Surrogate-model predictions

{"compound": "L12 ScRh₃ (100)/tetragonal SnO (001) stack", "method": "ML-predicted r²SCAN+rVV10", "remark": "this method failed a lab check: work of separation", "work of interfacial separation [J m⁻²]": 2.43}
{"compound": "hexagonal Ti (0001)/rhombohedral Ni₃Se₂ (101̄1) stack", "method": "ML-predicted r²SCAN+rVV10", "work of interfacial separation [J m⁻²]": 3.41}
{"compound": "Fdd2 PdF4(100) on Fdd2 PtF4(010)", "method": "ML-predicted r²SCAN+rVV10", "work of interfacial separation [J m⁻²]": 1.86}
{"compound": "Pt (111) deposited on MoN (101̄0)", "method": "ML-predicted r²SCAN+rVV10", "remark": "this method has passed no lab check, and failed one on pairs that react", "work of separation (WoS) [J m⁻²]": 2.66}
{"compound": "P6422 TaSi2(10-10) on C2/c LuNbO4(22-1)", "method": "ML-predicted r²SCAN+rVV10", "remark": "this method failed a lab check: work of separation", "work of interfacial separation [J m⁻²]": 1.6}
{"compound": "Cmc21 Si2N2O(100) on Pbca ZnAs(001)", "method": "ML-predicted r²SCAN+rVV10", "work of interfacial separation [J m⁻²]": 1.66}
{"compound": "body-centered cubic V (110)/monoclinic Nb₂Se (001) stack", "method": "ML-predicted r²SCAN+rVV10", "work of interfacial separation [J m⁻²]": 2.89}
{"compound": "Pm-3m ThTe(110) on Pnnm CaBr2(110)", "method": "ML-predicted r²SCAN+rVV10", "remark": "this method failed a lab check: work of separation", "work of interfacial separation [J m⁻²]": 0.43}
{"compound": "Os(0001) on YB2(10−11) (aluminium diboride structure)", "method": "ML-predicted r²SCAN+rVV10", "remark": "this method has passed no lab check, and failed one on pairs that react", "work of separation (WoS) [J m⁻²]": 4.08}
{"compound": "inverse perovskite Ti₃AlN (110)/cubic RbH (110) stack", "method": "ML-predicted r²SCAN+rVV10", "remark": "this method failed a lab check: work of separation", "work of interfacial separation [J m⁻²]": 1.41}
{"compound": "cubic FeNi₃ (110)/tetragonal AlInAs₂ (112) [zincblende (110)] stack", "method": "ML-predicted r²SCAN+rVV10", "remark": "this method failed a lab check: work of separation", "work of interfacial separation [J m⁻²]": 2.71}
{"compound": "orthorhombic Fe₃C (010)/CrSi2-type NbGe₂ (101̄0) stack", "method": "ML-predicted r²SCAN+rVV10", "work of interfacial separation [J m⁻²]": 3.66}
{"compound": "cubic Mo₃Ga (100)/C11b TaNi₂ (112) stack", "method": "ML-predicted r²SCAN+rVV10", "work of interfacial separation [J m⁻²]": 4.86}
{"compound": "Fm-3m Cu(110) on Pnma SrCaSi(100)", "method": "ML-predicted r²SCAN+rVV10", "remark": "this method failed a lab check: work of separation", "work of interfacial separation [J m⁻²]": 1.97}
{"compound": "Fm-3m BaO(100) on Pm-3m KZnF3(100)", "method": "ML-predicted r²SCAN+rVV10", "work of interfacial separation [J m⁻²]": 2.25}
{"compound": "cubic LaSn₃ (110)/orthorhombic CaAg (010) stack", "method": "ML-predicted r²SCAN+rVV10", "work of interfacial separation [J m⁻²]": 1.73}
{"compound": "hexagonal Pt₂Ge (112̄1)/tetragonal CsAgO (101) stack", "method": "ML-predicted r²SCAN+rVV10", "remark": "this method failed a lab check: work of separation", "work of interfacial separation [J m⁻²]": 0.87}
{"compound": "Pm-3m CuAu3(100) on P4/nmm BaHfN2(001)", "method": "ML-predicted r²SCAN+rVV10", "remark": "this method failed a lab check: work of separation", "work of interfacial separation [J m⁻²]": 1.55}
{"compound": "orthorhombic Ni₂Si (100)/cubic AlP (111)A stack", "method": "ML-predicted r²SCAN+rVV10", "remark": "this method failed a lab check: work of separation", "work of interfacial separation [J m⁻²]": 2.81}
{"compound": "hexagonal V₂AlC (0001)/tetragonal LaOCl (001) stack", "method": "ML-predicted r²SCAN+rVV10", "remark": "this method failed a lab check: work of separation", "work of interfacial separation [J m⁻²]": 0.96}
{"compound": "Pm-3m MgPd(111) on Cmce KO(110)", "method": "ML-predicted r²SCAN+rVV10", "remark": "this method failed a lab check: work of separation", "work of interfacial separation [J m⁻²]": 0.86}
{"compound": "hexagonal YB₂ (101̄0)/tetragonal TaP (103) stack", "method": "ML-predicted r²SCAN+rVV10", "work of interfacial separation [J m⁻²]": 3.62}
{"compound": "trigonal PtSe₂ (0001)/orthorhombic AlInN₂ (010) [wurtzite (10-10)] stack", "method": "ML-predicted r²SCAN+rVV10", "remark": "this method failed a lab check: work of separation", "work of interfacial separation [J m⁻²]": 0.66}
{"compound": "I-42d CuPN2(110) on Pnma YCuS2(100)", "method": "ML-predicted r²SCAN+rVV10", "work of interfacial separation [J m⁻²]": 1.22}